Ba16In2IrO28 (P-1) / ML-HSE / predicted band gap 1.5 eV
KLiSnF6 (P-31c) / ML-HSE / predicted band gap 8.1 eV